A fitted model's guesses (not first-principles results).

## MnNi₃ on top of Cd₂SeTe (001)
ML-DFT-r2SCAN results
specific interface energy γi: 1.6 J/m^2

## LuSi on top of AlAs (110)
ML-DFT-r2SCAN results
specific interface energy γi: 0.1 J/m^2

## Hf₅Ga₃ on top of diamond (110)
ML-DFT-r2SCAN results
specific interface energy γi: 3.2 J/m^2

## FeAl on Ge(110)
ML-DFT-r2SCAN results
specific interface energy γi: 0.9 J/m^2

## Ti₅Si₃ on top of GaSb (110)
ML-DFT-r2SCAN results
specific interface energy γi: 1.0 J/m^2

## CaPb₃ on top of 4H-SiC (0001)
ML-DFT-r2SCAN results
specific interface energy γi: 1.5 J/m^2

## LaPt₅ on top of BP (001)
ML-DFT-r2SCAN results
specific interface energy γi: 0.7 J/m^2

## HfNi₂Si₂ on top of Si (110), with segregated C
ML-DFT-r2SCAN results
specific interface energy γi: 1.3 J/m^2

## Hf₅Si₃ on top of Si (111), with segregated Cl
ML-DFT-r2SCAN results
specific interface energy γi: 0.6 J/m^2

## YSi on top of AlAs (001)
ML-DFT-r2SCAN results
specific interface energy γi: -0.2 J/m^2

## Cr₃Si on top of SiGe (001)
ML-DFT-r2SCAN results
specific interface energy γi: 1.9 J/m^2

## Yb on top of GaN (0001̄)
ML-DFT-r2SCAN results
specific interface energy γi: 0.0 J/m^2